ML-r²SCAN+rVV10 with HSE06 band edges gives P-3m1 PtSe2(0001) on Fm-3m MgO(100), fit 2 (remark: this method failed a lab check) a barrier height ΦBn of 4.94 eV.
ML-r²SCAN+rVV10 with HSE06 band edges predicts that fcc Au(111) on a trigonal GeO₂(101̄0) substrate (remark: this method failed a lab check) has a barrier height ΦBn of 2.46 eV.
ML-r²SCAN+rVV10 with HSE06 band edges gives fcc Cu(110) on a rhombohedral NdAlO₃(112̄0) substrate, fit 3 (remark: this method failed a lab check; 4f levels left out) a barrier height ΦBn of 1.79 eV.
ML-r²SCAN+rVV10 with HSE06 band edges predicts that orthorhombic Ag₃Sn(001) on a mullite-type Bi₂Al₄O₉(010) substrate (remark: this method failed a lab check) has a barrier height ΦBn of 1.05 eV.
ML-r²SCAN+rVV10 with HSE06 band edges predicts that Im-3m W(110) on I41/amd ScVO4(110) (remark: this method failed a lab check) has a barrier height ΦBn of 0.41 eV.
ML-r²SCAN+rVV10 with HSE06 band edges gives P-3m1 PtSe2(0001) on R-3 ZnPdF6(01-12) (remark: this method failed a lab check) a barrier height ΦBn of 0.45 eV.
ML-r²SCAN+rVV10 with HSE06 band edges gives trigonal Ti₆O(0001) on a hexagonal Si₃N₄(0001) substrate (remark: this method failed a lab check) a barrier height ΦBn of 3.53 eV.
ML-r²SCAN+rVV10 with HSE06 band edges predicts that hexagonal Mo₂GaC(0001) on a rhombohedral InF₃(101̄4) substrate (remark: this method failed a lab check) has a barrier height ΦBn of 0.88 eV.